Formula; Symmetry; System; Functional; Remark; Result
LaHf5P2; Immm; -; ML-DFT (r2SCAN); -; bulk modulus 113 GPa
ZnBeTe2; P-4m2; -; ML-hybrid DFT (HSE06); -; electronic permittivity 7.1
SSe; P-3m1; -; ML-r²SCAN+rVV10; -; mean linear thermal expansion at 300 K 22 ppm/K
LiI(100) deposited on tetragonal HfO2(001); -; -; ML-r²SCAN+rVV10; this method failed a lab check; work of separation 0.6 J/m²
Be4Te3Se; P-4m2; Cu on Be's site; an ML model of the study of a defect (r²SCAN, against HSE06's band edges, with one trapped carrier's self-interaction removed); further charges may be stable; defect's formation energy in mid-gap, under the growth that favours it -0.1 eV
K23AuSi12O36; P1; (2-10)-oriented surface; ML-DFT (r2SCAN); -; surface energy 0.5 J/m²
β-In0.25Ga1.75O3/β-AlIn0.5Ga0.5O3 on β-Al1.25In0.25Ga0.5O3(−201); -; -; an ML model of a dielectric-dependent hybrid+SOC; this method failed a lab check; electron barrier from the first layer into the second 0.3 eV
RbAlSb2OF8; Pbcm; -; ML-DFT (r2SCAN); -; hole mass 5 m_e